# Surrogate-model predictions for known or invented materials (not first-principles results)

ML-r²SCAN+rVV10 run on PdBi₂ contact to monolayer PdSe₂ finished: unrelaxed work of separation W_sep = 0.44 J m-2
ML-r²SCAN+rVV10 run on CuGe₃O₄ in R-3m finished: shear modulus G = 22.3 GPa
ML-hybrid DFT (HSE06) run on InSbO4 in P21/c, Ru on Sb's site (remark: further charges may be stable) finished: E(0/-1) - E_VBM = 1.69 eV
ML-DFT (r2SCAN) run on RbYSnO₄ in P2₁/m finished: valence-band hole effective mass = 3.4 m_e
ML-r²SCAN with HSE06 band edges run on rocksaline MgMoN₂, carbon replacing nitrogen (C_N) (remark: further charges may be stable) finished: E(0/-1) - E_VBM = 0.01 eV
ML-DFT (r2SCAN) run on interface between Y₃Nb and SiO₂ (remark: a learned potential made the glass; this method failed a lab check) finished: EWF = 3.20 eV
ML-DFT (r2SCAN) run on Nb₄C₃ in R3m finished: plasma frequency ω_p = 2.07 eV
ML-DFT (r2SCAN) run on Sm₃Cu₂Sb₄Ir₄Rh in P-3c1 finished: formation enthalpy = -0.70 eV per atom